Estimates from a network trained on simulations for known or invented materials

compound & space group & functional & electron m* (∥ c) [mₑ] \\
\hline
Al1 La1 O5 Ti1 & C2/c, No. 15 & ML-r²SCAN & 1.08 \\
F6 Fr1 Sc1 Ti1 & Imma, No. 74 & ML-r²SCAN+U & 3.8 \\
ScGa7Se20 & Cm & ML-r²SCAN & 1.28 \\
Zn2Ge2As3P & C2 & ML-r²SCAN+rVV10 & 0.087 \\
N1 O6 P3 & P2$_{1}$2$_{1}$2$_{1}$, No. 19 & ML-r²SCAN+rVV10 & 0.65 \\
Cd1 O12 Pu3 Rb4 & Fmm2, No. 42 & ML-r²SCAN & 3.9 \\
Ge3 O10 Zr2 & Cmm2, No. 35 & ML-r²SCAN & 0.49 \\
Mg3 Mn7 O19 Sn3 & P-1, No. 2 & ML-r²SCAN+U & 2.75 \\
CaZnP14 & Pnma & ML-r²SCAN & 1.00 \\
ordered Rb1.5K0.5USe3 & #12 & ML-r²SCAN+rVV10 & 9.1 \\
Nb10 O19 Si1 Sr1 & P6$_{3}$, No. 173 & ML-r²SCAN & 5.2 \\
Cs5PS4Cl2 & Amm2 & ML-r²SCAN+rVV10 & 1.01 \\
Sb2 Sr2 Zn1 & P3m1, No. 156 & ML-r²SCAN & 0.49 \\
ordered TlZn$_{0.5}$Cd$_{1.5}$GaSe$_{4}$ & C2/c, No. 15 & ML-r²SCAN+rVV10 & 0.34 \\
thallium metaphosphate & R-3, No. 148 & ML-r²SCAN+rVV10 & 0.99 \\
lithium sodium sulfate & P6$_{3}$, No. 173 & ML-r²SCAN & 0.61 \\